- ScB9N (R-3m): ML-DFT (r2SCAN) bulk modulus 223 GPa
- F2Mg16Ga (R3m): ML-DFT (r2SCAN) formation enthalpy -0.5 eV per atom